## Ni₂Al₃ in P3̄m1, Al–Ni antisite pair, charge: 0
ML-r²SCAN results
swap energy ΔE_swap for two nearby atoms: 2.50 eV

## Sc₁₅In₈Os₆Ru₄ in P3m1
ML-r2SCAN+rVV10 results
G: 53 GPa

## In2Ge2Te5 in R-3m, neutral In vacancy, In-rich
ML-r2SCAN+rVV10 results
defect formation energy: 1.10 eV

## amorphous Zn40In40Zr20 oxide
ML-r2SCAN+rVV10 results
remark: a learned potential made the glass
Young's modulus (Y): 106 GPa

## AgCuCdSiS4 in I-4, Al on Si's site
ML-DD-RSH-CAM results
remark: further charges may be stable
transition level ε(0/-1) measured from the VBM: 0.80 eV

## C₇H₈KNO₃ in Pmmm, C(H) defect
ML-HSE results
remark: further charges may be stable
transition level ε(0/-1) measured from the VBM: 3.05 eV

## Ba₄Sr₁₀Ag₂SnAu₈ in P1̄
ML-r²SCAN results
intraband plasma frequency: 1.78 eV

## Nb₃Si₂ in P4/mbm, Nb interstitial migration, path: the easiest
ML-r2SCAN on a learned potential's paths results
migration barrier: 0.22 eV

## C₇H₁₄MnO₁₂ in P1̄
ML-HSE results
optical permittivity ε_opt: 2.56

## CaCdOSe in P63mc, (10-10) surface
ML-r²SCAN results
ionisation energy: 5.41 eV

## Li3Ta3OS2F12 in Cc
ML-HSE results
predicted bandgap: 4.36 eV

## ZrTiSe in P4/nmm
ML-r2SCAN+rVV10 results
predicted bandgap: 0.00 eV

## Bi₆Po₂S₄Se₃ in C2/m
ML-r2SCAN+D4 results
formation energy: -0.37 eV atom⁻¹

## monolayer SnO on Nb(110)
ML-r2SCAN+rVV10 results
energy per unit area to separate the interface into unrelaxed slabs: 1.57 J m⁻²

## Sr₂La₄Mg₂RuO₁₂ in I4/mmm
ML-r²SCAN results
formation energy: -3.10 eV atom⁻¹

## Al, single tellurium impurity atom
ML-r²SCAN results
solution enthalpy referenced to the pure solute element: 1.79 eV